Machine-learning estimates, not calculations

When mobile interstitial Zr in charge state +1 in SiC [P63mc] (4H) is calculated with ML-r2SCAN, the migration barrier is 2.22 eV.